Machine-learning estimates, not calculations

We ran ML-estimated HSE06 on the Sn_Zr-H_i associate in monoclinic ZrO2 and found that its pairing energy ((Sn_Zr-H_i)³⁻ formed from Sn_Zr²⁻ + H_i⁻, positive = bound) is -0.12 eV. When Li on Al's site next to Si on Al's site in θ-Al2O3 in C2/m is calculated with estimated HSE06, the pairing energy (Fermi energy at the valence band edge, positive = bound) is -0.25 eV. We ran ML-HSE06 on the Sn_Si-V_C associate in 3C-SiC (remark: shallow levels aren't counted) and found that its charge-state transition level (+/0) referenced to the VBM is 1.71 eV. When the B_Si-Ta_Si associate in zircon-type HfSiO4 is calculated with surrogate HSE06, the pairing energy ((B_Si-Ta_Si)⁰ formed from B_Si⁻ + Ta_Si⁺, positive = bound) is 0.55 eV. We ran ML-predicted HSE06 on the Ba_Al-Ca_Al associate in wurtzite AlN (remark: shallow levels aren't counted) and found that its charge-state transition level (-/2-) under the CBM is 3.39 eV. We ran estimated HSE06 on interstitial F (F_i) diffusion in bulk 2H-WS2 in P63/mmc, #194 (q=+1) and found that its migration barrier is 1.62 eV. We ran ML-HSE06 on the B_In-Fe_i associate in ZB InP (remark: shallow levels aren't counted) and found that its charge-state transition level (2+/+) referenced to the VBM is 0.36 eV. We ran ML-estimated HSE06 on the B_Hf-Sc_Hf associate in monoclinic HfO2 and found that its pairing energy ((B_Hf-Sc_Hf)³⁻ formed from B_Hf²⁻ + Sc_Hf⁻, positive = bound) is -0.19 eV. When the Be_i-H_i associate in c-BN is calculated with ML-predicted HSE06, the pairing energy (neutral pair from neutral constituents, positive = bound) is 2.57 eV. We ran estimated HSE06 on Be on Si's site next to interstitial O in α-quartz SiO2 in P3221 and found that its pairing energy (neutral pair from neutral constituents, positive = bound) is 2.77 eV. When interstitial vanadium diffusion in zircon-type ZrSiO4 in I41/amd, #141 (q=+2) is calculated with estimated HSE06, the migration barrier is 0.99 eV. When interstitial Cu (Cu_i) diffusion in hexagonal La2O3 in P-3m1, #164 (q=-1) is calculated with ML-predicted r2SCAN, the migration barrier is 0.79 eV. We ran estimated HSE06 on Bi on Si's site next to interstitial Co in diamond cubic Si in Fd-3m (remark: shallow levels aren't counted) and found that its charge-state transition level (2+/+) referenced to the VBM is 0.71 eV. When the Ga_i-Na_i associate in wurtzite GaN is calculated with ML-predicted HSE06, the pairing energy (neutral pair from neutral constituents, positive = bound) is 0.32 eV. When the La_In-Zn_Ga associate in InGaZnO4 in P2/m, #10 (ordered arrangement of the alloy atoms) is calculated with ML-estimated HSE06 (remark: shallow levels aren't counted), the charge-state transition level (+/0) referenced to the VBM is 0.22 eV. When Li on Zr's site next to P on Hf's site in HfZrO4 in Pc (an ordered alloy) is calculated with surrogate HSE06, the pairing energy ((Li_Zr-P_Hf)⁶⁻ formed from Li_Zr³⁻ + P_Hf³⁻, positive = bound) is -0.73 eV. When the Hf_Y-Li_i associate in bixbyite Y2O3 is calculated with surrogate HSE06, the pairing energy ((Hf_Y-Li_i)²⁺ formed from Hf_Y⁺ + Li_i⁺, positive = bound) is -0.11 eV. When the Ta_Mo-Ti_Mo associate in 2H-MoS2 is calculated with estimated HSE06, the pairing energy ((Ta_Mo-Ti_Mo)⁻ formed from Ta_Mo⁻ + Ti_Mo⁰, positive = bound) is -0.04 eV. We ran ML-estimated HSE06 on the Ti_In-W_In associate in bixbyite In2O3 (remark: shallow levels aren't counted) and found that its charge-state transition level (4+/3+) referenced to the VBM is 2.37 eV. We ran estimated HSE06 on the Fe_Si-V_Si associate in beta-Si3N4 (remark: shallow levels aren't counted) and found that its charge-state transition level (4-/5-) under the CBM is 1.76 eV.